Estimates, from a fitted model

For each compound: ML-estimated band gap [electron-volts]; ML-estimated Debye temperature [kelvins]
AlP0.7Sb0.3: 1.86 418
Ag0.75Rb0.25BiSeO: 1.05 194
Ca2Al0.98B0.02NbO6: 4.14 649
Ag1.85Na0.15O4W: 3.22 180
CsNaTm2Se4: 2.96 217
Br6Pb4S: 2.76 123
Ce0.9Sm0.1O1.9 (Fm-3m, no. 225): 3.18 448
Sb1.93Cr0.07Te3 (R-3m): 0.25 162